Machine-learned estimates follow: all values approximate what the named method would give, and none is a calculation or measurement. Some random noise has been added.

Using ML-HSE06, we find that the complex binding energy (sum of the two neutral formation energies minus that of the neutral pair) for one Cu atom in an interstitial position paired with C at a site normally held by S at nearest-neighbour distance in ZnS is 3.8 eV.
For a system consisting of Ru substituting for Zn next to an extra B atom between lattice sites in ZnO (P63mc), the ML-HSE06 neutral binding energy (referenced to the two isolated neutral defects, positive if pairing is favoured) is 1.9 eV.
This section concerns substitutional In on the Si site placed at the Pt2Ge (Fe2P type)-on-Si(111) interface (remark: an idealized interface), whose segregation energy in ML-r2SCAN is -1.2 eV.
Method: ML-HSE06; property: pairing energy (isolated neutral defects minus neutral pair, positive if bound); structure: the first-neighbour pair formed by Na on the Si sublattice and a single Br atom replacing C in SiC (P63mc); value: about 5.43 eV.
What does ML-HSE06 give for the pair binding energy (energy of the isolated neutral defects minus that of the neutral pair) of the Nb interstitial directly beside a single Zr interstitial in SiGe? 1.1 eV.
For reference, the ML-r2SCAN relaxed work of separation (cost per unit area of detaching the film, with the impurity on the more favourable face) for the interface between Al(001) and HfSi2(111) (C49 structure) containing 1/2 ML of B (remark: not checked against measurements) is 2.01 J/m2.
What does ML-r2SCAN+rVV10 give for the film-substrate work of separation (including relaxation, with the impurity remaining on the surface where it is more stable) of the Ni(111)/rutile-type RuO2(100) interface after the addition of 9.0 atoms/nm² of F (remark: this method has passed no lab check, and failed one on pairs that react)? about 1.34 J/m2.
With exchange and correlation described by ML-r2SCAN, the bulk-to-interface transfer energy (dopant energy at the best interface site minus that in the semiconductor) for one Sn atom in place of a host Si atom at the interface that Si(001) forms with amorphous HfSiO4 (remark: an idealized interface; a learned potential made the glass) is -0.39 eV.
Density functional theory with ML-HSE06 puts the binding energy (neutral pair relative to its separate neutral parts, positive if bound) for an extra Na atom between lattice sites next to interstitial Fe in HfSiO4 at about 0.3 eV.
According to ML-r2SCAN, the interfacial work of separation for the interface between CuAu(101) and monoclinic tungsten trioxide-type WO3(001) containing 10.2 Si atoms per square nanometre (remark: not checked against measurements) equals 0.8 J/m².
With the ML-r2SCAN+rVV10 functional, the film-substrate work of separation (including relaxation, with the impurity remaining on the surface where it is more stable) for rock salt-type VC(001) covered first with O at a dose of 8.2e14 cm^-2 and then with Au(111) (remark: this method has passed no lab check, and failed one on pairs that react) works out to about 0.35 J/m².
